ML-HSE06 + spin-orbit coupling predicts that the HgMgSe (Hg fraction 0.6875)/InGaAs (In fraction 0.75) heterojunction, coherently strained to (001)-oriented In$_{0.875}$Al$_{0.125}$As (remark: this method failed a lab check) has a valence band discontinuity ΔE$_{v}$ (positive if higher in Hg$_{0.6875}$Mg$_{0.3125}$Se) of -0.5 eV.

ML-HSE06 + spin-orbit coupling gives the SiGe (Ge fraction 0.9375)/Ge heterojunction, coherently strained to (001)-oriented GaAs (remark: this method failed a lab check) a valence band discontinuity ΔE$_{v}$ (positive if higher in Si$_{0.0625}$Ge$_{0.9375}$) of -0.1 eV.

ML-HSE06 + spin-orbit coupling gives the AlAsP (P fraction 0.1875)/AlP heterojunction, coherently strained to (001)-oriented GaAs$_{0.8125}$P$_{0.1875}$ (remark: this method failed a lab check) a valence band discontinuity ΔE$_{v}$ (positive if higher in AlAs$_{0.8125}$P$_{0.1875}$) of 0.3 eV.

ML-HSE06 + spin-orbit coupling predicts that In0.875Al0.125As0.375P0.625/InP on ZnSe0.3125Te0.6875(110) (remark: this method failed a lab check) has a valence band discontinuity ΔE$_{v}$ (positive if higher in In$_{0.875}$Al$_{0.125}$As$_{0.375}$P$_{0.625}$) of 0.1 eV.